Compound	Space group	System	Functional	Remark	Result
Sc3AlO6	R-3	(0001) surface	an ML model of the study of adsorption in HSE06 (starting from r²SCAN's structures)	-	adsorption energy of H by HSE06 0.89 eV
FeHfTe2	P3m1	-	ML-r2SCAN	-	shear modulus 15.6 GPa
BaSbSe2F	P-1	(012) surface, from the bulk band edges	ML-HSE06	-	ionization energy 5.41 eV
CoSi2(111)/1L-GeSe junction	-	-	ML-r²SCAN+rVV10	-	unrelaxed work of separation 1.22 J/m²
RuICl5	C2/c	-	ML-r²SCAN+rVV10	-	estimated band gap 0.64 eV
amorphous Fe–Zr–Si (75 at.% Fe, 12 at.% Zr and 13 at.% Si)	-	-	ML-r2SCAN	a learned potential made the glass; the modulus is about 15% above a fully relaxed glass's	Young's modulus 137 GPa
In0.875Ga0.125As/GaAs on GaSb(001)	-	-	ML-HSE06 with spin–orbit coupling	this method failed a lab check	hole barrier from the first layer into the second -0.28 eV
Rb7Zn2Si8Rh7O32	Imma	-	ML-r2SCAN	-	hole mass 8.4 m_e